ML-r2SCAN+rVV10 and r2SCAN gives monoclinic ZrH5C2AsO3 [Cc] a maximum TSM electromechanical coupling k² of 4 %.
ML-r2SCAN+rVV10 and r2SCAN predicts that monoclinic BaCa3GeP4 [P2_1] has a maximum TSM electromechanical coupling k² of 2 %.
ML-r2SCAN+rVV10 and r2SCAN predicts that orthorhombic Y3InTe6 [Cmc2_1] has a maximum TSM electromechanical coupling k² of 0 %.
ML-DFT-r2SCAN predicts that orthorhombic MgBa2O3 [Cmc2_1] has a maximum TSM electromechanical coupling k² of 10 %.
ML-r2SCAN+U and HSE06 gives monoclinic RaLaBiNiO6 [P2_1] a maximum TSM electromechanical coupling k² of 1 %.
ML-DFT-r2SCAN gives Cu2HgSiAu2S2 [Fmm2] a maximum TSM electromechanical coupling k² of 5 %.
ML-r2SCAN+rVV10 and r2SCAN gives monoclinic BeS5 [C2] a maximum TSM electromechanical coupling k² of 1 %.
ML-r2SCAN+rVV10 and r2SCAN predicts that monoclinic Cd3ZnP8 [P2_1] has a maximum TSM electromechanical coupling k² of 0 %.